Please note that all values here are machine-learned estimates of the indicated method's results, not actual calculations or measurements. Some random noise has been added.

In the case of Be on a host lattice site at the plane of contact between Al and Ge(111) (remark: an idealized interface), the dopant segregation energy (positive if the dopant prefers the semiconductor interior to every interface site) from ML-predicted DFT (r2SCAN) is -0.4 eV.
This section concerns the Y-Cr pair ($\mathrm{Y_{Si}}$–$\mathrm{Cr_{Ge}}$) in zinc-blende Si$_{0.5}$Ge$_{0.5}$ (F$\bar{4}$3m, #216, an ordered alloy), whose binding energy (positive if they attract) (between neutral defects) in ML-predicted hybrid DFT (HSE06) is 2.1 eV.
Modelling a vanadium-for-Si substitution next to a S-for-O substitution in sinoite (Si2N2O) with ML-predicted hybrid DFT (HSE06), one finds that the binding energy Eb (positive if bound) for neutral defects is 0.0 eV.
For an interface holding a sheet density of 1.0e15 O atoms per cm² between Ta(110) and C54-structured TiSi₂(010) (remark: this method has passed no lab check, and failed one on pairs that react), the ML-predicted r²SCAN+rVV10 impurity-modified work of separation is 1.7 J/m2.
For the TiN(001)/Zr-terminated SrZrO₃(010) interface after the addition of 1.1e15 atoms/cm² of N (remark: this method failed a lab check: a work of adhesion's change between two substrates), the work of adhesion (energy per area to part the interface into relaxed surfaces, leaving the impurity where the energy is lower) expected from ML-predicted r²SCAN+rVV10 is 0.5 J/m2.
